Estimates, from a fitted model

For each compound: ML-estimated electron effective mass [m0]; ML-estimated bulk modulus B [GPa]; ML-estimated rigidity [GPa]; ML-estimated high-frequency permittivity
zinc cadmium selenide Zn<sub>0.92</sub>Cd<sub>0.08</sub>Se is 0.14 63 27.0 6.0
Cd<sub>1.45</sub>Yb<sub>1.1</sub>Sn<sub>0.4365</sub>Ti<sub>0.0135</sub>O<sub>4</sub> is 13 149 57 4.15
C<sub>0.25</sub>Ti<sub>0.75</sub>S<sub>2</sub> is 0.66 32.1 17.2 10.5
InTeCl (space group P3m1, no. 156) is 0.55 21.9 10.2 5.7
strontium aluminum sulfide Sr<sub>2</sub>Al<sub>2</sub>S<sub>5</sub> is 0.59 49.4 25.1 4.45
lead tin selenide Pb<sub>0.69</sub>Sn<sub>0.31</sub>Se (space group Fm-3m, no. 225) is 0.049 51 26.4 26.8
MgGeSb<sub>2</sub> is 0.074 49.0 19.7 12.3